Compound & Space group & Case & Method & Remark & Result \\
\hline
V2Be27Li18N26 & P4/nmm & - & ML-r²SCAN & - & modulus of rigidity 125 GPa \\
Ti2Cu5Si5Ni2Ir4 & Pmmn & - & ML-r²SCAN & - & modulus of rigidity 84 GPa \\
Ga3ZnCa2 & P-6m2 & (10-15) surface plane & ML-LDA & - & γ_surf 1.01 J/m^2 \\
C5H7ClN2NiO4 & Pna21 & - & ML-r2SCAN+rVV10 & - & hole mass 7.1 m0 \\
PbTiO3/Y0.5La0.5ScO3 heterostructure (substrate: KNbO3(001)) & - & - & an ML model of a dielectric-dependent hybrid + spin-orbit coupling & this method failed a lab check & conduction-band edge of the second layer above that of the first layer 2.86 eV \\
Ba2Sr2Sb2O & I4/mmm & - & ML-r2SCAN+rVV10 & - & hole mass 0.34 m0 \\
Tb2Pt6Al & C2/m & - & ML-r²SCAN & - & bulk modulus B0 173 GPa \\
CaGeN2 & P-4m2 & (112) surface plane & ML-r²SCAN & - & ionization potential 3.93 eV \\
NASICON-type silver titanium phosphate & - & - & ML-r2SCAN+U & - & predicted energy band gap 2.65 eV \\
Sr17O18 & P3 & - & ML-HSE06 & - & predicted energy band gap 3.80 eV \\
ScIn3O3 & P1 & - & ML-r2SCAN+U & - & ΔHf -1.98 eV/atom \\
GaCu2BTe4 & I-4 & vacancy on the Te sublattice & ML-HSE06 & further charges may be stable & (0/-) thermodynamic transition level above the valence band edge 0.78 eV \\